Rough figures, taken from calculations and perturbed at random

- baddeleyite-type HfO2, H_i-N_i associate: approximate HSE (remark: H_i–N_i(-2) can rearrange into a lower defect; the host may rearrange around H_i–N_i(-2); the host may rearrange around H_i–N_i(-4); H_i–N_i(-4) may not be converged; H_i–N_i can rearrange into a lower defect) transition level above valence band (-2/-4) 5.09 eV
- HfO4Zr (space group Pc), Ta_Hf-Y_Hf associate, alloy with ordered site occupancy: approximate HSE transition level above valence band (0/-1) 5.08 eV